amorphous Al0.7Si0.3O1.65/Si insulator-semiconductor interface
functional: ML-r2SCAN with hybrid band edges
remark: a learned potential made the glass; this method failed a lab check
barrier height for electrons going from the semiconductor to the insulator: 1.9 eV

orthorhombic LaLuO3(001) on top of cubic InP(110)
functional: ML-r2SCAN+rVV10 with HSE06 band edges
barrier height for holes going from the film to the substrate: -1.8 eV

cubic KCl(100) on top of tetragonal PtS(101)
functional: ML-r2SCAN+rVV10 with HSE06 band edges
barrier height for holes going from the film to the substrate: -3.0 eV

cubic Y3SiN4 (Pm-3m), (100) slab
functional: ML-r2SCAN
r²SCAN ΔE_ads(H): -0.8 eV